Calculated results with some random noise added

Within approximate HSE06, the Cl_O-Na_Zn pair in wurtzite ZnO [P63mc] (remark: a level of Na_Zn may be missing) is found to have a pair binding energy at total charge 0 of 0.53 eV.
Within approximate HSE06, B on Si's site next to interstitial O in c-Si is found to have a pair binding energy (B_Si(-1) + O_i(0) → B_Si–O_i(-1)) of 0.43 eV.
Within approximate HSE06, the nearest-neighbour pair of the P-on-Si substitution and N occupying one O site in hafnon (HfSiO4) (remark: N_O–P_Si(-4) has rearranged away from the named sites; some electrons of N_O–P_Si(-4) may be the host's own; some electrons of P_Si(-3) may be the host's own) is found to have a binding energy (positive if they attract) (N_O(-1) + P_Si(-3) → N_O–P_Si(-4)) of -0.28 eV.
Substitutional N on the O sublattice paired with N replacing an O atom in α-quartz SiO2 [P3221] was studied in approximate HSE06, where its binding energy associated with N_O(0) + N_O(+1) → N_O–N_O(+1) equals 2.14 eV.
The Ga_Sn-Nb_Sn complex in rutile SnO2 was studied in approximate HSE06, where its binding energy (positive if they attract) (Ga_Sn(-1) + Nb_Sn(+1) → Ga_Sn–Nb_Sn(0)) equals 0.82 eV.
One B atom in place of a host Be atom directly beside B at a site normally held by Be in α-BeO was studied in approximate HSE06, where its complex binding energy, B_Be(+1) + B_Be(+1) → B_Be–B_Be(+2) equals -0.77 eV.
A single B atom replacing N paired with the V_N defect at nearest-neighbour distance in h-BN [P63/mmc] was studied in approximate HSE06, where its binding energy of the complex formed via B_N(0) + v_N(+1) → B_N–v_N(+1) equals 0.44 eV.
Within approximate HSE06, Ta in place of one Hf atom beside Al at a Hf site in HfZrO4 [Pc] (an ordered alloy) is found to have a pair binding energy (Al_Hf(-1) + Ta_Hf(0) → Al_Hf–Ta_Hf(-1)) of -0.06 eV.
A complex of a Ge_Si substitution and a Ti atom occupying a Si site in 4H-SiC was studied in approximate HSE06, where its binding energy of the pair in charge state 0 equals -0.1 eV.
Si substituting for N directly beside P at a site normally held by Si in β-Si3N4 was studied in approximate HSE06 (remark: P_Si–Si_N(0) can rearrange into a lower defect; P_Si–Si_N can rearrange into a lower defect), where its neutral-state association energy equals 4.73 eV.
Within approximate HSE06, Mn on Ga's site next to interstitial F in wurtzite GaN (remark: Mn_Ga–F_i can rearrange into a lower defect; F_i can rearrange into a lower defect) is found to have a pair binding energy for a Fermi level at mid-gap of 0.99 eV.
Within approximate HSE06, a single Sr atom replacing Hf in the first coordination shell of one Ta atom in place of a host Hf atom in HfO2 [Pca21] (remark: Sr_Hf–Ta_Hf(-7) may not be converged; some electrons of Sr_Hf–Ta_Hf(-7) may be the host's own; some electrons of Ta_Hf(-5) may be the host's own; Ta_Hf(-5) may not be converged) is found to have a binding energy (positive if they attract) (Sr_Hf(-2) + Ta_Hf(-5) → Sr_Hf–Ta_Hf(-7)) of -1.24 eV.
Within approximate HSE06, substitutional N on the O site and a single Y vacancy side by side in cubic Y2O3 [Ia-3] is found to have a defect-pair binding energy for N_O(0) + v_Y(-3) → N_O–v_Y(-3) of 0.33 eV.
The S_As-Sn_In pair in CuAu-I ordered InGaAs2 [P-4m2] (an ordered alloy) was studied in approximate HSE06, where its neutral-state association energy equals -0.4 eV.
Within approximate HSE06, C on O's site next to interstitial Li in beta-Ga2O3 (remark: C_O–Li_i(+5) may not be converged; the host may rearrange around C_O–Li_i(+5)) is found to have a charge-conserving binding energy for C_O(+4) + Li_i(+1) → C_O–Li_i(+5) of -1.3 eV.